Estimated by a model fitted to DFT

crystal & theory & remark & result \\
\hline
Nb(110) (Im3̄m) on top of CuInSe₂(110) (I4̄2d) & ML-r2SCAN+rVV10 & this method failed a lab check: work of separation & work of separation (WoS) 2.57 J m-2 \\
Pm-3m Po(100) on P4/mmm PdHg(110) & ML-r2SCAN+rVV10 & - & work of separation (WoS) 1.1 J m-2 \\
P-6m2 WC(10-10) on Cmcm BaZnOS(110) & ML-r2SCAN+rVV10 & this method failed a lab check: work of separation & work of separation (WoS) 1.54 J m-2 \\
Mo(110) (Im3̄m) on top of Nb₃Au(111) (Pm3̄n) & ML-r2SCAN+rVV10 & - & work of separation (WoS) 4.41 J m-2 \\
Fm-3m Cu(110) on P63/mmc GaSe(0001) & ML-r2SCAN+rVV10 & this method failed a lab check: work of separation & work of separation (WoS) 0.73 J m-2 \\
Ca(001) on InTaO4(010) (wolframite structure) & ML-r2SCAN+rVV10 & this method failed a lab check: a work of adhesion's change between two substrates & interfacial cleavage energy 2.67 J m-2 \\
GeTe(112̄0) (R3m) on top of CrSi₂(101̄0) (P6₂22) & ML-r2SCAN+rVV10 & - & work of separation (WoS) 1.94 J m-2 \\
P63/mmc Re(10-10) on Pnma TiB(210) & ML-r2SCAN+rVV10 & - & work of separation (WoS) 5.73 J m-2 \\
La₂Si₂O₇(011) (P2₁/c) on top of GdScO₃(100) (Pnma) & ML-r2SCAN+rVV10 & - & work of separation (WoS) 1.25 J m-2 \\
Ga(001) (Cmce) on top of ZnGeO₃(0001) (R3̄) & ML-r2SCAN+rVV10 & this method failed a lab check: work of separation & work of separation (WoS) 0.83 J m-2 \\
Ni₃Si(111) (Pm3̄m) on top of ScRh₃(111) (Pm3̄m) & ML-r2SCAN+rVV10 & - & work of separation (WoS) 4.1 J m-2 \\
Pd₂B(010) (Pnnm) on top of Sr₂Nb₂O₇(010) (Cmc2₁) & ML-r2SCAN+rVV10 & this method failed a lab check: work of separation & work of separation (WoS) 0.75 J m-2 \\
BaPd(010) (Cmcm) on top of Cs₂ZrCl₆(100) (Fm3̄m) & ML-r2SCAN+rVV10 & this method failed a lab check: work of separation & work of separation (WoS) 0.24 J m-2 \\
Zr₂Ni(101) (I4/mcm) on top of MoSe₂(0001) (P6₃/mmc) & ML-r2SCAN+rVV10 & this method failed a lab check: work of separation & work of separation (WoS) 1.35 J m-2 \\
Pm-3m ScPt3(100) on Fd-3m Si(100) & ML-r2SCAN+rVV10 & this method failed a lab check: work of separation & work of separation (WoS) 5.25 J m-2 \\
Hf₃Ge₂(111) (P4/mbm) on top of Pt(100) (Fm3̄m) & ML-r2SCAN+rVV10 & - & work of separation (WoS) 5.56 J m-2 \\
NaTlO₂(101̄4) (R3̄m) on top of RbCl(100) (Fm3̄m) & ML-r2SCAN+rVV10 & - & work of separation (WoS) 0.34 J m-2 \\
CrI₃(0001) (R3̄) on top of SrGa₂Te₄(110) (Cccm) & ML-r2SCAN+rVV10 & - & work of separation (WoS) 0.25 J m-2 \\
Fm-3m PbS(100) on F-43m CdTe(100) & ML-r2SCAN+rVV10 & - & work of separation (WoS) 0.4 J m-2 \\
P6/mmm TiB2(10-11) on Fm-3m NdS(100) & ML-r2SCAN+rVV10 & - & work of separation (WoS) 1.87 J m-2 \\
TaP(103) (I4₁md) on top of Au(111) (Fm3̄m) & ML-r2SCAN+rVV10 & - & work of separation (WoS) 1.79 J m-2 \\
Ni(111) on thortveitite-type Sc₂Si₂O₇(110) & ML-r2SCAN+rVV10 & this method failed a lab check: a work of adhesion's change between two substrates & interfacial cleavage energy 1.06 J m-2 \\
Cu3Au(111) on WSi2(001) (molybdenum disilicide structure) & ML-r2SCAN+rVV10 & this method has passed no lab check, and failed one on pairs that react & interfacial cleavage energy 3.04 J m-2 \\
Pd₁₃Te₃(111) (Fd3̄m) on top of BN(0001) (P6₃/mmc) & ML-r2SCAN+rVV10 & this method failed a lab check: work of separation & work of separation (WoS) 0.67 J m-2 \\
VH₂(111) (Fm3̄m) on top of Pt₂Ge(101̄1) (P6̄2m) & ML-r2SCAN+rVV10 & - & work of separation (WoS) 2.28 J m-2 \\
W(110) on sinoite-type Si₂N₂O(110) & ML-r2SCAN+rVV10 & this method failed its lab check & interfacial cleavage energy 2.43 J m-2 \\
ZnIn₂Te₄(001) (I4̄) on top of YNiSb(100) (F4̄3m) & ML-r2SCAN+rVV10 & - & work of separation (WoS) 1.79 J m-2 \\
Ta₂GaC(0001) (P6₃/mmc) on top of LaRu₂(100) (Fd3̄m) & ML-r2SCAN+rVV10 & - & work of separation (WoS) 4.34 J m-2 \\
Ti₂AlN(0001) (P6₃/mmc) on top of Cd(101̄1) (P6₃/mmc) & ML-r2SCAN+rVV10 & - & work of separation (WoS) 3.1 J m-2 \\
HoS(100) (Fm3̄m) on top of Sr₂NBr(0001) (R3̄m) & ML-r2SCAN+rVV10 & this method failed a lab check: work of separation & work of separation (WoS) 0.43 J m-2 \\
Fe₃Al₂Si₄(010) (Cmcm) on top of Nb₃Si₂(110) (P4/mbm) & ML-r2SCAN+rVV10 & - & work of separation (WoS) 4.49 J m-2 \\
Fm-3m AgBr(110) on P-43m Cu3NbSe4(110) & ML-r2SCAN+rVV10 & - & work of separation (WoS) 0.83 J m-2 \\